Surrogate-model predictions for real and hypothetical materials.

Within ML-r²SCAN, Co5Sb2Ge [P4/nmm, No. 129] is found to have a lead of parallel spins over the best other order of -1 meV per magnetic atom.

Ca3SO6 [P21/c, No. 14] was studied in ML-r²SCAN, where its vibrational free energy (1000 K) equals -182 meV/atom.

Within ML-r²SCAN, In4Fe2Ir3O14 [P-3c1] is found to have a density of 8.57 g/cm³.

Within ML-r²SCAN+rVV10, LaTeAs7S8 [I222, No. 23] is found to have a distance to the next valence band of 0.074 eV.

Within ML-r²SCAN, Sr3(PSe4)(PO4) [C2/m] (at 300 K) is found to have a lattice thermal diffusivity of 0.44 mm²/s.

H(i) in CdBe2Se3 [Fdd2, No. 43] (in the growth that favours it most) was studied in ML-r²SCAN with HSE06 band edges (remark: further charges may be stable), where its formation energy with Fermi level at valence band top (charge -1) equals 3.72 eV.

Within ML-r²SCAN, Sr2LuTaO6 [P21/c] is found to have a hole Frohlich coupling of 5.0.

Within ML-r²SCAN+rVV10, SrCa4IN3 [P2, No. 3] is found to have a vibrational free energy (298 K) of 1 meV/atom.

Within ML-r²SCAN, La3Al3Nb2 [Cmcm, No. 63] is found to have a resistivity times mean free path along worst axis of 36.2 ×10⁻¹⁶ Ω m².

Within ML-HSE06, BaNiPtO4(101) surface [Imma, No. 74] (from the bulk band edges) is found to have an electron affinity of 0.79 eV.

Ba2La2BiSb2AsIr [R-3m] was studied in ML-r²SCAN+rVV10, where its interband ε2 (1.25 eV) equals 11.1.

Within ML-r²SCAN, Y2FeGe3 [P6/mmm, No. 191] is found to have an elastic constant (C12) of 67 GPa.